Machine-learning estimates, not calculations

Formula  Space group  Case  Method  Result
sapphire (alumina)  -  Na_Al-As_O complex  ML-estimated DFT-HSE06  E_bind (positive if bound) for neutral pair from neutral constituents 4.53 eV
monoclinic ZrO2  P21/c  C on Zr's site next to W on Zr's site  estimated DFT-HSE06  E_bind (positive if bound) for C_Zr (q = 0) + W_Zr (q = +2) → (C_Zr–W_Zr) (q = +2) 0.97 eV
cubic indium phosphide  F-43m  Y_In-Se_P complex  ML-estimated DFT-HSE06  E_bind (positive if bound) for neutral pair from neutral constituents 0.08 eV
zinc-blende gallium arsenide  F-43m  N_As-Mn_Ga complex  estimated DFT-HSE06  E_bind (positive if bound) for E_F at the VBM 0.26 eV
bixbyite indium oxide  -  Ti_In-Ca_In complex  ML-DFT-HSE06  E_bind (positive if bound) for Ca_In (q = -1) + Ti_In (q = +1) → (Ca_In–Ti_In) (q = 0) 0.57 eV
wurtzite zinc oxide  -  Sn_Zn-Mo_Zn complex  ML-estimated DFT-HSE06  E_bind (positive if bound) for neutral pair from neutral constituents 0.23 eV
rhombohedral perovskite lanthanum aluminate  -  V_O-C_O complex  ML-predicted DFT-HSE06  E_bind (positive if bound) for C_O (q = +6) + V_O (q = +2) → (C_O–V_O) (q = +8) -1.55 eV
h-boron nitride  -  V_B-Y_B complex  estimated DFT-HSE06  E_bind (positive if bound) for neutral pair from neutral constituents 3.86 eV
baddeleyite-type hafnium oxide  -  N_i-Al_Hf complex  ML-predicted DFT-HSE06  E_bind (positive if bound) for Al_Hf (q = -1) + N_i (q = +3) → (Al_Hf–N_i) (q = +2) 2.76 eV
wurtzite GaN  P63mc  interstitial Be next to interstitial H  ML-predicted DFT-HSE06  E_bind (positive if bound) for Be_i (q = +2) + H_i (q = -1) → (Be_i–H_i) (q = +1) 2.06 eV
β-silicon nitride  -  defect pair of vanadium at an interstitial site and Si-site Ti  surrogate DFT-HSE06  E_bind (positive if bound) for Ti_Si (q = -1) + vanadium_i (q = +1) → (Ti_Si–vanadium_i) (q = 0) 1.59 eV
α-quartz germanium dioxide  P3121  Hf_Ge-C_O complex  estimated DFT-HSE06  E_bind (positive if bound) for C_O (q = +3) + Hf_Ge (q = +1) → (C_O–Hf_Ge) (q = +4) 1.51 eV
diamond-cubic germanium  -  Li_i-Zn_Ge complex  surrogate DFT-HSE06  E_bind (positive if bound) for neutral pair from neutral constituents 1.46 eV
silicon-I  -  La_Si-I_Si complex  ML-predicted DFT-HSE06  E_bind (positive if bound) for I_Si (q = +1) + La_Si (q = -1) → (I_Si–La_Si) (q = 0) 1.49 eV
4H-silicon carbide  -  Zn_Si-Ti_Si complex  ML-estimated DFT-HSE06  E_bind (positive if bound) for Ti_Si (q = 0) + Zn_Si (q = -2) → (Ti_Si–Zn_Si) (q = -2) 0.18 eV
monoclinic HZO (HfZrO4)  Pc  Co_i-C_Hf complex, long-range-ordered alloy  ML-DFT-HSE06  E_bind (positive if bound) for C_Hf (q = +1) + Co_i (q = +4) → (C_Hf–Co_i) (q = +5) 1.61 eV
wurtzite AlN  P63mc  Hf on Al's site next to interstitial Cl  ML-estimated DFT-HSE06  E_bind (positive if bound) for Hf_Al (q = 0) + Cl_i (q = -1) → (Hf_Al–Cl_i) (q = -1) 1.06 eV
tetragonal strontium titanate  I4/mcm  O_i-N_O complex  ML-estimated DFT-HSE06  E_bind (positive if bound) for N_O (q = +2) + O_i (q = 0) → (N_O–O_i) (q = +2) 0.77 eV
zinc-blende gallium phosphide  -  V_Ga-V_Ga complex  surrogate DFT-HSE06  E_bind (positive if bound) for V_Ga (q = 0) + V_Ga (q = 0) → (V_Ga–V_Ga) (q = 0) 1.09 eV
2H-molybdenum disulfide  P63/mmc  Se_S-Sc_Mo complex  surrogate DFT-HSE06  E_bind (positive if bound) for neutral pair from neutral constituents 0.02 eV
cubic yttrium oxide  Ia-3  C_O-Ba_Y complex  estimated DFT-HSE06  E_bind (positive if bound) for neutral pair from neutral constituents 3.25 eV
monoclinic IGZO (InGaZnO4)  P2/m  V_In-V_In complex, long-range-ordered alloy  surrogate DFT-HSE06  E_bind (positive if bound) for V_In (q = -2) + V_In (q = -2) → (V_In–V_In) (q = -4) -0.25 eV
alpha-quartz silica  P3221  Cr_i-Zn_Si complex  estimated DFT-HSE06  E_bind (positive if bound) for Zn_Si (q = -2) + Cr_i (q = 0) → (Zn_Si–Cr_i) (q = -2) 0.76 eV
HfSiO4  I41/amd  Ge on Hf's site next to W on Si's site  surrogate DFT-HSE06  E_bind (positive if bound) for Ge_Hf (q = -1) + W_Si (q = 0) → (Ge_Hf–W_Si) (q = -1) 1.14 eV